Estimates from a network trained on simulations.

amorphous Co-Fe-Ta (19 at.% Fe and 9 at.% Ta, balance Co) was studied in ML-DFT (r2SCAN) (remark: a learned potential made the glass), where its mass density equals 9.81 g/cm³.
amorphous Si-Se-Ge (42 at.% Se and 7 at.% Ge, balance Si) was studied in ML-r²SCAN+rVV10 (remark: a learned potential made the glass), where its mass density equals 3.38 g/cm³.